crystal; space group; functional; Fermi-level density of states g(EF) in the presence of SOC [per eV per atom]
K2UTe4Pd12Pt4; P31m; ML-r²SCAN+rVV10; 0.611